Approximate values from a learned model for materials that may not exist (not first-principles results):

Calculations on La$_3$CoN$_4$ (C2/m) with ML-r²SCAN+rVV10 yield a formation energy per atom of -1.20 eV/atom.